Surrogate-model predictions

Compound & Space group & Case & Theory & Remark & Result \\
\hline
diamond-cubic Ge & Fd-3m & Al on Ge's site next to interstitial Be & ML-predicted HSE06 & - & complex binding energy for (Al_Ge-Be_i)′ formed from Al_Ge′ + Be_i^× (isolated defects minus complex) 0.32 eV \\
cubic BN & - & nearest-neighbor Mo_B–Si_B pair & ML-HSE06 & shallow levels aren't counted & (0/−) acceptor level above the valence band 5.39 eV \\
alpha-Al2O3 & - & nearest-neighbor Ge_Al–P_Al pair & ML-estimated HSE06 & shallow levels aren't counted & (3−/5−) transition level above the valence band 7.71 eV \\
O4SiZr & #141 & nearest-neighbor Hf_Zr–Sn_Si pair & ML-HSE06 & - & complex binding energy for (Hf_Zr-Sn_Si)^• formed from Hf_Zr^• + Sn_Si^× (isolated defects minus complex) 0.14 eV \\
diamond cubic Si & - & nearest-neighbor As_Si–B_Si pair & estimated HSE06 & - & complex binding energy for Fermi energy at the conduction band edge (isolated defects minus complex) 0.37 eV \\
w-AlN & - & nearest-neighbor Lu_Al–V_N pair & estimated HSE06 & shallow levels aren't counted & (0/−) acceptor level above the valence band 4.34 eV \\
4H-CSi & - & complex of Sn on the Si site and interstitial vanadium & estimated HSE06 & - & complex binding energy for (Sn_Si-vanadium_i)^•• formed from Sn_Si^× + vanadium_i^•• (isolated defects minus complex) 0.16 eV \\
ordered Hf0.5Zr0.5O2 & #7 & nearest-neighbor Ta_Hf–Ta_Zr pair, alloy in an ordered configuration & surrogate HSE06 & - & complex binding energy for (Ta_Hf-Ta_Zr)^•• formed from Ta_Hf^• + Ta_Zr^• (isolated defects minus complex) 0.04 eV \\
antiferrodistortive O3SrTi & - & nearest-neighbor Sn_Sr–Be_i pair & ML-HSE06 & - & complex binding energy for neutral defects (isolated defects minus complex) 0.39 eV \\
cubic CaF2 & - & nearest-neighbor Nb_Ca–Cr_i pair & surrogate HSE06 & - & complex binding energy for (Nb_Ca-Cr_i)^••••• formed from Nb_Ca^••• + Cr_i^•• (isolated defects minus complex) -1.47 eV \\
α-quartz GeO2 & - & H interstitial migration, q=-1 & estimated r2SCAN & - & migration barrier 0.67 eV \\
hexagonal GaN & - & nearest-neighbor Cl_N–Fe_Ga pair & surrogate HSE06 & shallow levels aren't counted & (2+/+) double donor level above the valence band 1.22 eV \\
monoclinic HfO2 & - & nearest-neighbor Be_Hf–Ti_Hf pair & surrogate HSE06 & - & complex binding energy for (Be_Hf-Ti_Hf)^•• formed from Be_Hf^• + Ti_Hf^• (isolated defects minus complex) 0.39 eV \\
beta-Ga2O3 & #12 & nearest-neighbor Zr_Ga–Co_i pair & ML-estimated HSE06 & - & complex binding energy for neutral defects (isolated defects minus complex) -0.42 eV \\
bixbyite In2O3 & #206 & nearest-neighbor C_In–Hf_In pair & ML-estimated HSE06 & shallow levels aren't counted & (3+/2+) triple donor level above the valence band 0.13 eV \\
zinc-blende SeZn & - & S interstitial migration, q=0 & ML-HSE06 & - & migration barrier 0.74 eV \\
2H-WSe2 & P63/mmc & Mn on W's site next to Si on W's site & ML-HSE06 & - & complex binding energy for (Mn_W-Si_W)^× formed from Mn_W^• + Si_W′ (isolated defects minus complex) 0.4 eV \\
zinc-blende ZnS & F-43m & F on S's site next to a vacancy of S & ML-predicted HSE06 & - & complex binding energy for (F_S-V_S)^• formed from F_S^• + V_S^× (isolated defects minus complex) 0.38 eV \\
alpha-quartz O2Si & - & nearest-neighbor Cr_i–Cr_i pair & ML-estimated HSE06 & shallow levels aren't counted & (+/0) donor level above the valence band 4.89 eV \\
monoclinic O2Zr & #14 & nearest-neighbor Ge_Zr–Si_Zr pair & estimated HSE06 & - & complex binding energy for (Ge_Zr-Si_Zr)′′ formed from Ge_Zr′′ + Si_Zr^× (isolated defects minus complex) 0.57 eV \\
B1 MgO & - & nearest-neighbor Fe_Mg–Se_O pair & ML-predicted HSE06 & - & complex binding energy for (Fe_Mg-Se_O)′ formed from Fe_Mg′ + Se_O^× (isolated defects minus complex) 0.64 eV \\
zinc-blende GaP & - & V_Ga-mediated Mn_Ga diffusion, q=+1 & ML-predicted r2SCAN & - & migration barrier 2.25 eV \\
rutile (O2Ti) & - & nearest-neighbor Cu_Ti–V_O pair & ML-HSE06 & shallow levels aren't counted & (0/−) acceptor level above the valence band 1.71 eV \\
α-BeO & - & nearest-neighbor B_Be–Zn_Be pair & ML-HSE06 & - & complex binding energy for neutral defects (isolated defects minus complex) 0.57 eV \\
ceria (CeO2) & #225 & nearest-neighbor B_Ce–Zr_Ce pair & surrogate HSE06 & shallow levels aren't counted & (2+/+) double donor level above the valence band 0.78 eV \\
sinoite (N2OSi2) & - & nearest-neighbor B_Si–F_i pair & estimated HSE06 & - & complex binding energy for (B_Si-F_i)^• formed from B_Si^× + F_i^• (isolated defects minus complex) 1.45 eV \\
wurtzite ZnO & P63mc & Ga on Zn's site next to Sn on Zn's site & ML-estimated HSE06 & shallow levels aren't counted & (2+/+) double donor level above the valence band 2.09 eV \\
beta-N4Si3 & - & nearest-neighbor V_N–V_Si pair & ML-predicted HSE06 & shallow levels aren't counted & (3−/5−) transition level above the valence band 5.75 eV \\
hexagonal La2O3 & - & nearest-neighbor Co_i–Cu_i pair & surrogate HSE06 & shallow levels aren't counted & (+/−) transition level above the valence band 4.47 eV \\
diamond-cubic C & - & Fe interstitial migration, q=0 & surrogate HSE06 & - & migration barrier 1.92 eV \\